ML-r2SCAN+rVV10 with HSE06 band edges gives Cmcm BaZnOS(011) on C2/m As2Te3(001) a VBO (BaZnOS relative to As$_{2}$Te$_{3}$) of -0.76 eV.
ML-r2SCAN+rVV10 with HSE06 band edges gives a film of PbS(100) [Fm-3m] on Y$_{3}$Al$_{5}$O$_{12}$(110) [Ia-3d] a VBO (PbS relative to Y$_{3}$Al$_{5}$O$_{12}$) of 3.07 eV.
ML-r2SCAN+rVV10 with HSE06 band edges gives a film of FeAs$_{2}$(101) [Pnnm] on MgTe$_{2}$(110) [Pa-3] a VBO (FeAs$_{2}$ relative to MgTe$_{2}$) of 0.33 eV.
ML-r2SCAN+rVV10 with HSE06 band edges gives a film of InGaO$_{3}$(0001) [P6$_{3}$/mmc] on ScAl$_{3}$N$_{4}$(010) [Cm] [wurtzite (11-20)] a VBO (InGaO$_{3}$ relative to ScAl$_{3}$N$_{4}$) of -1.30 eV.
ML-r2SCAN+rVV10 with HSE06 band edges predicts that Fmmm Rb2P3(111) on I4/mmm BaO2(001) has a VBO (Rb$_{2}$P$_{3}$ relative to BaO$_{2}$) of 2.42 eV.
ML-r2SCAN+rVV10 with HSE06 band edges gives a film of InGaN$_{2}$(100) [Pmc2$_{1}$] [wurtzite (11-20)] on BN(100) [F-43m] a VBO (InGaN$_{2}$ relative to BN) of -0.18 eV.
ML-r2SCAN+rVV10 with HSE06 band edges predicts that a film of LiBr(110) [Fm-3m] on TiO$_{2}$(100) [P4$_{2}$/mnm] has a VBO (LiBr relative to TiO$_{2}$) of 1.02 eV.
ML-r2SCAN+rVV10 with HSE06 band edges gives a film of ZnTiO$_{3}$(0001) [R-3] on AgScSe$_{2}$(10-10) [P-3m1] a VBO (ZnTiO$_{3}$ relative to AgScSe$_{2}$) of -2.53 eV.
ML-r2SCAN+rVV10 with HSE06 band edges predicts that a film of Te$_{2}$O$_{5}$(10-1) [P2$_{1}$] on KMnF$_{3}$(111) [Pm-3m] has a VBO (Te$_{2}$O$_{5}$ relative to KMnF$_{3}$) of -1.17 eV.
ML-r2SCAN+rVV10 with HSE06 band edges predicts that a film of MgGeAs$_{2}$(001) [I-42d] on Sr$_{2}$Sn(001) [Pnma] has a VBO (MgGeAs$_{2}$ relative to Sr$_{2}$Sn) of -0.70 eV.
ML-r2SCAN+rVV10 with HSE06 band edges gives a film of BeTe(110) [F-43m] on As$_{2}$Se$_{3}$(010) [P2$_{1}$/c] a VBO (BeTe relative to As$_{2}$Se$_{3}$) of 0.43 eV.
ML-r2SCAN+rVV10 with HSE06 band edges predicts that a film of GaS(0001) [P6$_{3}$/mmc] on PbS(100) [Fm-3m] has a VBO (GaS relative to PbS) of -1.66 eV.
ML-r2SCAN+rVV10 with HSE06 band edges gives Ama2 Sr2SnS4(100) on P42/mnm TiO2(110) a VBO (Sr$_{2}$SnS$_{4}$ relative to TiO$_{2}$) of 1.65 eV.
ML-r2SCAN+rVV10 with HSE06 band edges gives a film of KBr(110) [Fm-3m] on LaAlO$_{3}$(10-14) [R-3c] a VBO (KBr relative to LaAlO$_{3}$) of -0.11 eV.
ML-r2SCAN+rVV10 with HSE06 band edges gives I41/amd TiO2(101) on P-43n Ag3PO4(110) a VBO (TiO$_{2}$ relative to Ag$_{3}$PO$_{4}$) of -1.33 eV.
ML-r2SCAN+rVV10 with HSE06 band edges predicts that a film of SrSnO$_{3}$(001) [Pnma] on ScVO$_{4}$(101) [I4$_{1}$/amd] has a VBO (SrSnO$_{3}$ relative to ScVO$_{4}$) of 0.34 eV.
ML-r2SCAN+rVV10 with HSE06 band edges predicts that a film of InAs(110) [F-43m] on Mg$_{2}$Si(110) [Fm-3m] has a VBO (InAs relative to Mg$_{2}$Si) of -0.41 eV.
ML-r2SCAN+rVV10 with HSE06 band edges predicts that I-42d CdSnAs2(110) on P-4m2 AlInP2(001) [zincblende (100)] has a VBO (CdSnAs$_{2}$ relative to AlInP$_{2}$) of 0.49 eV.
ML-r2SCAN+rVV10 with HSE06 band edges gives a film of LiCl(100) [Fm-3m] on Sr$_{2}$Ge(100) [Pnma] a VBO (LiCl relative to Sr$_{2}$Ge) of -5.37 eV.
ML-r2SCAN+rVV10 with HSE06 band edges predicts that a film of Te$_{2}$O$_{5}$(001) [P2$_{1}$] on AgAlTe$_{2}$(110) [I-42d] has a VBO (Te$_{2}$O$_{5}$ relative to AgAlTe$_{2}$) of -2.73 eV.
ML-r2SCAN+rVV10 with HSE06 band edges predicts that a film of HfSiO$_{4}$(100) [I4$_{1}$/amd] on La$_{2}$Si$_{2}$O$_{7}$(011) [P2$_{1}$/c] has a VBO (HfSiO$_{4}$ relative to La$_{2}$Si$_{2}$O$_{7}$) of -1.33 eV.
ML-r2SCAN+rVV10 with HSE06 band edges gives P-3m1 SrMg2Sb2(10-11) on P63/mmc MoSe2(0001), fit 2 a VBO (SrMg$_{2}$Sb$_{2}$ relative to MoSe$_{2}$) of 1.14 eV.
ML-r2SCAN+rVV10 with HSE06 band edges gives a film of InTaO$_{4}$(110) [P2/c] on ZnTe(110) [F-43m] a VBO (InTaO$_{4}$ relative to ZnTe) of -3.00 eV.
ML-r2SCAN+rVV10 with HSE06 band edges gives a film of Zn$_{2}$SnO$_{4}$(001) [Imma] [spinel (100)] on ScAuSn(100) [F-43m] a VBO (Zn$_{2}$SnO$_{4}$ relative to ScAuSn) of -3.03 eV.
ML-r2SCAN+rVV10 with HSE06 band edges gives I4/mmm Na4OI2(001) on Fm-3m RbCl(100) a VBO (Na$_{4}$OI$_{2}$ relative to RbCl) of 2.20 eV.
ML-r2SCAN+rVV10 with HSE06 band edges gives a film of CsPbCl$_{3}$(100) [Pm-3m] on InSb(110) [F-43m] a VBO (CsPbCl$_{3}$ relative to InSb) of -1.04 eV.
ML-r2SCAN+rVV10 with HSE06 band edges gives a film of BaTiO$_{3}$(100) [P4mm] on Ca$_{2}$Ge(001) [Pnma] a VBO (BaTiO$_{3}$ relative to Ca$_{2}$Ge) of -3.38 eV.
ML-r2SCAN+rVV10 with HSE06 band edges gives a film of TlBiTe$_{2}$(0001) [R-3m] on Zn$_{2}$SiO$_{4}$(21-31) [R-3] a VBO (TlBiTe$_{2}$ relative to Zn$_{2}$SiO$_{4}$) of 2.81 eV.
ML-r2SCAN+rVV10 with HSE06 band edges gives a film of SrZrO$_{3}$(110) [Pm-3m] on Al$_{2}$O$_{3}$(0001) [R-3c], fit 2 a VBO (SrZrO$_{3}$ relative to Al$_{2}$O$_{3}$) of 0.72 eV.
ML-r2SCAN+rVV10 with HSE06 band edges gives a film of Pb$_{3}$O$_{4}$(100) [Pbam] on MgTe$_{2}$(110) [Pa-3] a VBO (Pb$_{3}$O$_{4}$ relative to MgTe$_{2}$) of -1.14 eV.
ML-r2SCAN+rVV10 with HSE06 band edges predicts that a film of Tm$_{2}$O$_{3}$(110) [Ia-3] on Nd$_{2}$O$_{2}$S(0001) [P-3m1] (remark: 4f levels left out) has a VBO (Tm$_{2}$O$_{3}$ relative to Nd$_{2}$O$_{2}$S) of -1.12 eV.
ML-r2SCAN+rVV10 with HSE06 band edges gives a film of NaF(100) [Fm-3m] on Sb$_{2}$Se$_{3}$(101) [Pnma] a VBO (NaF relative to Sb$_{2}$Se$_{3}$) of -2.85 eV.